Surrogate-model predictions

compound & method & remark & result \\
\hline
Cu3Sn(001) with a LaZn5(11-21) overlayer & surrogate r2SCAN+rVV10 & - & work per unit area to separate the interface into two free surfaces 2.04 J m-2 \\
copper aluminum disulfide (110) with a Cu2SnTe3(010) overlayer & surrogate r2SCAN+rVV10 & this method failed a lab check: work of separation & work per unit area to separate the interface into two free surfaces 0.42 J m-2 \\
Sr3Ti2O7(001) with a Ru5Si3(010) overlayer & surrogate r2SCAN+rVV10 & this method failed a lab check: work of separation & work per unit area to separate the interface into two free surfaces 1.82 J m-2 \\
zirconium silicate (110) with a vanadium(100) overlayer & surrogate r2SCAN+rVV10 & this method failed a lab check: work of separation & work per unit area to separate the interface into two free surfaces 1.92 J m-2 \\
trimolybdenum silicide (100) with an iridium oxide (110) overlayer & surrogate r2SCAN+rVV10 & - & work per unit area to separate the interface into two free surfaces 3.43 J m-2 \\
lead(001) on top of tantalum(V) nitride (011) (pseudobrookite type) & surrogate r2SCAN+rVV10 & this method failed its lab check & reversible work per unit area to separate the interface into two free surfaces 0.71 J m-2 \\
Sb(0001) on Bi2O3(010) (bismite structure) & surrogate r2SCAN+rVV10 & this method failed a lab check: a work of adhesion's change between two substrates & reversible work per unit area to separate the interface into two free surfaces 0.27 J m-2 \\
P63/mmc Co(10-10) on P63mc MgTe(10-10) & surrogate r2SCAN+rVV10 & this method failed a lab check: work of separation & work per unit area to separate the interface into two free surfaces 1.28 J m-2 \\
CaZn2P2(0001) with a BaNbO3(110) overlayer & surrogate r2SCAN+rVV10 & this method failed a lab check: work of separation & work per unit area to separate the interface into two free surfaces 0.74 J m-2 \\
P-3m1 Ti2O(10-10) on Pm-3m RuAl(100) & surrogate r2SCAN+rVV10 & - & work per unit area to separate the interface into two free surfaces 6.82 J m-2 \\
Ir(111) on Nb2O5(111) (B-type pentoxide structure) & surrogate r2SCAN+rVV10 & this method failed a lab check: a work of adhesion's change between two substrates & reversible work per unit area to separate the interface into two free surfaces 1.36 J m-2 \\
VTc(111) with an Ir4Si5(10-1) overlayer & surrogate r2SCAN+rVV10 & - & work per unit area to separate the interface into two free surfaces 4.29 J m-2 \\
niobium phosphide (103) with a Hf3AlN(001) overlayer & surrogate r2SCAN+rVV10 & - & work per unit area to separate the interface into two free surfaces 3.42 J m-2 \\
PdHg(101) with an yttrium monoselenide (100) overlayer & surrogate r2SCAN+rVV10 & - & work per unit area to separate the interface into two free surfaces 1.64 J m-2 \\
Pm-3m TmTl(111) on Fm-3m Na2Se(111) & surrogate r2SCAN+rVV10 & this method failed a lab check: work of separation & work per unit area to separate the interface into two free surfaces 0.66 J m-2 \\
cuprous chromite (1-102) with a platinum manganese (001) overlayer & surrogate r2SCAN+rVV10 & this method failed a lab check: work of separation & work per unit area to separate the interface into two free surfaces 1.85 J m-2 \\
Im-3m Na(110) on Pnma IrGe(001) & surrogate r2SCAN+rVV10 & - & work per unit area to separate the interface into two free surfaces 1.69 J m-2 \\
molybdenum diboride (10-14) with a zinc(0001) overlayer & surrogate r2SCAN+rVV10 & - & work per unit area to separate the interface into two free surfaces 2.05 J m-2 \\
Cu3Au(111) on TiO2-ended SrTiO3(001) (cubic perovskite structure) & surrogate r2SCAN+rVV10 & this method failed a lab check: a work of adhesion's change between two substrates & reversible work per unit area to separate the interface into two free surfaces 1.11 J m-2 \\
bcc tungsten(110) with a palladium monotelluride (0001) overlayer & surrogate r2SCAN+rVV10 & - & work per unit area to separate the interface into two free surfaces 3.44 J m-2 \\
ruthenium(0001) with a niobium diboride (10-11) overlayer & surrogate r2SCAN+rVV10 & - & work per unit area to separate the interface into two free surfaces 4.22 J m-2 \\
Ir4Si5(001) with a palladium monogermanide (101) overlayer & surrogate r2SCAN+rVV10 & - & work per unit area to separate the interface into two free surfaces 2.59 J m-2 \\
R-3c Zr3O(0001) on Im-3m Li(100) & surrogate r2SCAN+rVV10 & - & work per unit area to separate the interface into two free surfaces 1.73 J m-2 \\
vanadium pentoxide (001) with a barium hexafluorosilicate (11-20) overlayer & surrogate r2SCAN+rVV10 & - & work per unit area to separate the interface into two free surfaces 0.15 J m-2 \\